Estimates, from a fitted model

For each compound: ML-estimated modulus of rigidity [GPa]; ML-estimated volume per atom [Å³]; ML-estimated enthalpy of formation [eV/atom]
CsBaCl3: 9.7, 35.9, -2.70
B$_{4}$MoPd: 140, 9.14, -0.33
C$_{2}$GeZr$_{3}$: 116, 15.05, -1.02
Y0.92Ho0.08B6: 80, 9.83, -0.45
Gd$_{2}$NbS$_{8}$V: 26.9, 21.3, -1.50
S$_{1.7}$Sn$_{0.9}$Ge$_{0.1}$: 17.6, 23.6, -0.50
Ti$_{6}$Co$_{0.02}$Al$_{0.98}$SiC$_{4}$: 138, 12.28, -0.89
Ti0.2655Cr0.112Si0.6195O0.0018: 123, 13.53, -0.53
MoPdRh: 106, 14.36, -0.15
Zr2GaNi2: 57, 16.09, -0.62
Mn$_{2}$O$_{2}$Pt [Cmmm]: 54, 12.42, -1.61
Co$_{2}$Cr$_{2}$O$_{7}$Tm: 83, 10.37, -2.35
Ti2BSe: 95, 14.15, -1.10
Fe3Mg: 51, 13.52, 0.04
AlC$_{4}$SnTi$_{6}$: 123, 12.99, -0.86
Lu(OH)$_{3}$ (lutetium trihydroxide): 36.2, 8.47, -2.07
Ce2Mn3Ag9P7: 34.6, 17.91, -0.40
Cd$_{0.46}$Zn$_{1.54}$Ge$_{0.44}$Sn$_{0.55}$Bi$_{0.01}$: 26.8, 20.9, 0.00
CSSi$_{2}$: 42.2, 15.54, -0.42
Ti0.64Zr0.36B2: 249, 9.16, -1.08
Pt0.85Pd0.15: 64, 15.00, 0.00
CaCl$_{6}$Si [C2/c]: 9.2, 26.5, -1.94
Al0.768I0.032Co6.32W0.88: 99, 11.63, -0.09
BaFeO$_{6}$Si$_{2}$: 40.7, 13.35, -2.94
Sr3Tl13Ge4Au4: 15.2, 25.5, -0.23
Ho1.2Lu0.8O3: 72, 14.37, -3.90
Zn$_{0.1}$Ba$_{0.9}$GeS$_{2}$: 19.8, 26.4, -1.32
B$_{2}$CDyRh$_{2}$ [I4/mmm]: 65, 12.16, -0.61
C$_{2}$Si$_{2}$Y: 90, 13.03, -0.48
Ba$_{0.4}$Sr$_{1.6}$Mg$_{2}$Fe$_{12}$O$_{22}$: 61, 11.53, -2.04
ZrN0.8789O0.0561: 145, 12.20, -1.96
MnCoC: 90, 9.80, -0.03